Rough figures, taken from calculations and perturbed at random

| crystal | symmetry | system | functional | remark | result |
|---|---|---|---|---|---|
| monoclinic HfO2 | - | W substituting for Hf next to Sr occupying one Hf site | approximate HSE06 | - | reaction energy gain for Sr_Hf(-2) + W_Hf(-1) → Sr_Hf–W_Hf(-3) -0.41 eV |
| hexagonal La2O3 | P-3m1 | substitutional Sr on the La site as a nearest neighbour of a vacant La site | approximate HSE06 | Sr_La–v_La(+1) can rearrange into a lower defect; the host may rearrange around Sr_La–v_La(+1); a lower state of Sr_La–v_La(+1) may be missing; the host may rearrange around Sr_La(+1); the host may rearrange around v_La(0) | stabilization energy of the pair in Sr_La(+1) + v_La(0) → Sr_La–v_La(+1) 1.46 eV |
| HfZrO4 | Pc | Mg in place of one Hf atom next to Y on the Hf site, an ordered alloy | approximate HSE06 | Mg_Hf–Y_Hf(-3) can rearrange into a lower defect; Mg_Hf–Y_Hf can rearrange into a lower defect | binding energy (Fermi level at mid-gap) 0.12 eV |
| silicon | - | complex of an Au_Si substitution and an extra, interstitial Fe atom | approximate HSE06 | - | binding energy (positive if they attract) (Au_Si(0) + Fe_i(+1) → Au_Si–Fe_i(+1)) 0.91 eV |